A fitted model's guesses for materials that may not exist (not first-principles results):

compound, symmetry, system, functional, result
CuSi, I-4m2, -, "ML-r2SCAN, quasi-harmonic to first order", mean linear thermal expansion coefficient at 300 K from r2SCAN 13.0 10⁻⁶/K
RbCsTe2, No. 26, (123)-oriented surface, ML-r2SCAN meta-GGA, surface energy 0.19 J m⁻²
Ir, No. 225, dilute Sb impurity, ML-r2SCAN meta-GGA, enthalpy of dissolution of the solute from its elemental form 1.31 eV
Bi2Mg3O6, No. 14, -, ML-r2SCAN meta-GGA, bulk modulus K 64 GPa
C15H18O3, No. 5, -, ML-r2SCAN+rVV10, predicted band gap 3.95 eV
AlCoBi2O6, No. 148, -, ML-r2SCAN meta-GGA, optical permittivity ε_opt 7.37
K2CuBr4, P4/mmm, -, ML-HSE06 hybrid DFT, predicted band gap 2.22 eV
orthorhombic InS (010)/β-In2S3 (001), -, -, ML-r2SCAN+rVV10 with HSE06 band edges, VBO (InS − In2S3) 0.76 eV